Machine-learning estimates, not calculations

{"formula": "I-42d AgGaSe2(101) on I-42d CuBSe2(101)", "xc": "estimated r²SCAN+rVV10", "work of separation per unit area [J m⁻²]": 0.78}